# Estimates from a network trained on simulations for known or invented materials (not calculations)

[ML-r2SCAN with HSE06 band edges] Si(100) contacted by RhIn, with Sn segregation (remark: this method failed a lab check): n-type SBH = 0.62 eV
[ML-r2SCAN with HSE06 band edges] AuCu on N-terminated diamond(001) (remark: this method failed a lab check): n-type SBH = 3.27 eV
[ML-r2SCAN with HSE06 band edges] 4H-SiC(0001) contacted by AgZn (remark: this method failed a lab check): n-type SBH = 1.52 eV
[ML-r2SCAN with HSE06 band edges] In2AsP(001) contacted by La4Rh3 (remark: this method failed a lab check): n-type SBH = -0.39 eV